| crystal | space group | system | functional | energy of carbon adsorption with the revised Perdew–Burke–Ernzerhof (RPBE) functional [eV] |
|---|---|---|---|---|
| RhCoZr6 | I4/mmm, No. 139 | (1 0 5) facet | ML-RPBE | 0.31 |